ordered K1.5Li0.5HfO3 (C2/m) was studied in ML-r2SCAN shifted to the HSE06 gap, where its energy at which direct absorption first reaches 10 per micrometre equals 6.67 eV.

Within ML-r2SCAN shifted to the HSE06 gap, Na3BeAlTi2O8 (P21212) is found to have an energy at which direct absorption first reaches 10 per micrometre of 5.24 eV.

Within ML-r2SCAN+rVV10 shifted to the HSE06 gap, Li3CuSn3O6F6 (C2/c) is found to have an energy at which direct absorption first reaches 10 per micrometre of 3.34 eV.

Ca2AsBr (R-3m) was studied in ML-r2SCAN+rVV10 shifted to the HSE06 gap, where its energy at which direct absorption first reaches 10 per micrometre equals 2.80 eV.